According to ML-DFT (r2SCAN), the magnesium cobaltite (10-1) surface (P2/m) has an ionisation energy of 5.0 eV.

According to ML-r2SCAN+rVV10, the Cl5 Pa1 Rb1 (22-1) surface (C2/c) has an ionisation energy of 4.7 eV.